Learned estimates of DFT results for real and hypothetical materials (not first-principles results).

ML-DFT (r2SCAN) gives La6Ir2Ga (C2/m) a ħω_p of 2.6 eV.
ML-DFT (r2SCAN) predicts that the (001) surface plane of Be₁₆Ta₃C₁₀ (P4/mmm, #123) has a vacuum work function of 3.2 eV.